Surrogate-model predictions

Fm-3m Cu(110) on Cmce Ga(111) by surrogate r2SCAN+rVV10 => work of separation W_sep 2.7 J m-2